Please note that all values here are machine-learned estimates of the indicated method's results, not actual calculations or measurements. Some random noise has been added.

At the ML-predicted HSE06 level, the pairwise binding energy for Cl occupying one O site and interstitial Sc side by side in rutile TiO2 (remark: all defects neutral) is -0.4 eV.
Next is La at a site normally held by Y with Se on the O sublattice as its nearest neighbour in bixbyite Y2O3, where ML-predicted HSE06 puts the neutral-state binding energy at about 0.65 eV.
At the ML-predicted r2SCAN+rVV10 level, the relaxed separation work for B-ended aluminium diboride-type VB2(0001) covered first with H impurities at 4.3e14 cm⁻² and then with In(101) (remark: this method has passed no lab check, and failed one on pairs that react) is 1.32 J/m2.
Within the ML-predicted r2SCAN+rVV10 approximation, the relaxed adhesion energy (work per area to split the interface, minimized over which surface keeps the impurity) for the Fe(110)/O-ended delafossite-type PdCoO2(0001) stack with 0.17 ML of N between the layers (remark: this method has passed no lab check, and failed one on pairs that react) takes the value 3.57 J/m2.
The bulk-to-interface transfer energy (dopant energy at the best interface site minus that in the semiconductor) obtained with ML-predicted r2SCAN for B substituting for Si at the interface of Si3Ge(001) with an overlayer of amorphous Al2O3 (remark: an idealized interface; a learned potential made the glass) is about -0.4 eV.
Our ML-predicted r2SCAN estimate of the relaxed work of adhesion for the Sb(0001)-on-Ta2O5(100) (B-type pentoxide structure) interface carrying 0.86 ML of Ti (remark: not checked against measurements) is 0.7 J/m².
Q: What is the ML-predicted r2SCAN segregation energy per dopant atom for one N atom in an interstitial position at the Y3Si5 (AlB2 type with ordered vacancies)/Ge(001) interface (remark: an idealized interface)? A: -2.72 eV.
Question: For vanadium at an interstitial site attached to a monovacancy with three Sn substituted in its first shell in Si, what is the interstitial trapping energy (energy before capture minus energy after, neutral charge states throughout) in ML-predicted HSE06? Answer: 2.0 eV.
The table lists the ML-predicted r2SCAN relaxed separation energy per unit area for the Ag(001)/rutile-type MgF2(110) interface with 4.0 atoms of C per square nanometre (remark: not checked against measurements) as 0.08 J/m2.
[ML-predicted HSE06] The interstitial trapping energy (energy before capture minus energy after, neutral charge states throughout) for a monovacancy with three B substituted in its first shell in Ge with interstitial W attached is about 5.10 eV.
In ML-predicted HSE06, the defect binding energy (pair and separate parts all uncharged, positive means bound) associated with a defect pair in GeO2 (P3121) with Hf at an interstitial site next to Si at a site normally held by Ge is 0.1 eV.
For reference, the ML-predicted r2SCAN dopant segregation energy (positive if the dopant prefers the semiconductor interior to every interface site) for the Pd (fcc)/SiGe(110) interface with Mo at an interstitial site (remark: an idealized interface) is -2.2 eV.
